{"formula": "cobaltous sulfide", "sg": "P42/mmc, #131", "case": "(101) surface plane, from the bulk band edges", "xc": "ML-r²SCAN", "E_vac − E_VBM [eV]": 5.60}
{"formula": "a-In0.5Sn0.24W0.19Si0.07O1.94", "xc": "ML-r2SCAN+rVV10", "remark": "a learned potential made the glass", "formation energy E_f [eV/atom]": -1.97}
{"formula": "Zr2Ag2Sn", "sg": "P4/mbm", "xc": "ML-r²SCAN", "bulk modulus K [GPa]": 111}
{"formula": "ZnTe/Zn0.125Cd0.875Te interface, strained to CdTe (001)", "xc": "ML-HSE06 with spin–orbit coupling", "remark": "this method failed a lab check", "conduction band offset Ec(second layer) − Ec(first layer) [eV]": -0.33}
{"formula": "Li2(SH)(SeH)", "sg": "P-1", "xc": "ML-r²SCAN", "CBM effective mass [m_0]": 0.57}
{"formula": "Pt", "sg": "Fm-3m", "case": "dilute Au solute", "xc": "ML-r²SCAN", "E_sol relative to the pure solute element [eV]": 0.22}
{"formula": "PbHf0.75Ge0.25O3/K0.5Ag0.5TaO3 interface, strained to YSc0.25In0.75O3 (001)", "xc": "an ML model of a dielectric-dependent hybrid with spin–orbit coupling", "remark": "this method failed a lab check", "conduction band offset Ec(second layer) − Ec(first layer) [eV]": -0.29}
{"formula": "Mg2ScSbN4", "sg": "Pmn21, #31", "case": "Li_Mg center", "xc": "ML-r2SCAN with HSE06 band edges", "remark": "further charges may be stable", "(0/−1) defect level above the top of the valence band [eV]": 0.98}
{"formula": "SrAl2TeO6", "sg": "R32, #155", "case": "(01-15) surface plane", "xc": "ML-r²SCAN", "E_vac − E_VBM [eV]": 5.63}
{"formula": "Mg2InAsN4", "sg": "Pmn21, #31", "case": "Sn_In center", "xc": "ML-r2SCAN with HSE06 band edges", "remark": "further charges may be stable", "(+1/0) defect level above the top of the valence band [eV]": 2.80}
{"formula": "amorphous Si78Ca22 oxynitride with 37% N", "xc": "ML-r2SCAN+rVV10", "remark": "a learned potential made the glass", "formation energy E_f [eV/atom]": -2.32}
{"formula": "Li2CdGeS4", "sg": "Pc, #7", "xc": "ML-r²SCAN", "remark": "without LO-TO splitting", "ω_max(Γ) [1/cm]": 419}
{"formula": "FeW7(P2O7)8", "sg": "P-1, #2", "xc": "ML-r2SCAN+U", "bulk modulus K [GPa]": 57}
{"formula": "Pb8BiIn15O40", "sg": "Cm, #8", "xc": "ML-r²SCAN", "estimated energy band gap [eV]": 0.45}
{"formula": "Al(110)–1L-PtSe2 interface", "xc": "ML-r2SCAN+rVV10 with HSE06 band edges", "remark": "this method failed a lab check", "electron Schottky barrier [eV]": 0.86}
{"formula": "Sm3P2Hf12", "sg": "Cmmm, #65", "xc": "ML-r²SCAN", "bulk modulus K [GPa]": 95}
{"formula": "Ta2GaPb3", "sg": "Pn-3m", "case": "(110) surface", "xc": "ML-r²SCAN", "work function φ [eV]": 4.04}
{"formula": "Bi6SeO12", "sg": "P21, #4", "xc": "ML-r2SCANh", "total (electronic + ionic) dielectric constant": 29.8}
{"formula": "Ti3In on top of ZrO2", "xc": "ML-r²SCAN", "remark": "a learned potential made the glass; this method failed a lab check", "WF_eff [eV]": 3.77}
{"formula": "Mg3BeZn4HgS9", "sg": "I-4m2", "xc": "ML-r2SCAN+rVV10", "Tr(κL)/3 of the isotopically pure material at 300 K (BTE, r2SCAN functional) [W/(m K)]": 5.3}
{"formula": "Sr4Hf3Ti(BO3)8", "sg": "R-3, #148", "xc": "ML-r²SCAN", "total (electronic + ionic) dielectric constant": 12.7}
{"formula": "bilayer Al2Te3", "xc": "ML-r2SCAN+rVV10", "remark": "this method failed a lab check", "interfacial work of separation [J m⁻²]": 0.221}
{"formula": "AlTi3W2", "sg": "P63/mmc, #194", "xc": "ML-r2SCAN, quasi-harmonic to first order", "mean linear thermal expansion coefficient at 300 K from r2SCAN [10⁻⁶/K]": 6.7}
{"formula": "Ca5Sn2As", "sg": "I4/mcm", "case": "Si on As's site", "xc": "ML-HSE06", "remark": "further charges may be stable", "(0/−1) defect level above the top of the valence band [eV]": 0.08}